Estimates, from a fitted model

# ML-estimated total thermal conductivity [W/(m K)]; ML-estimated polycrystalline Young's modulus [GPa]; ML-estimated Debye θ [kelvin]; ML-estimated melting point [K]; ML-estimated formation enthalpy [eV per atom]
MoCl6: 1.5 17.5 170 394 -0.88
Co3Te4: 2.6 98 260 1141 -0.19
Be0.31Zn0.69Se: 5.3 88 310 1597 -0.90
Cs3SbSe4 (I-43m): 0.54 13.5 110 917 -1.03
BaSiAg2S4: 0.54 48.6 220 1276 -1.06
Sc7I10: 1.1 40.0 180 1204 -1.28
Mn3Sn2Te6: 1.2 39.0 150 994 -0.39
Ni3Sb4Sc3: 4.5 145 350 1562 -0.88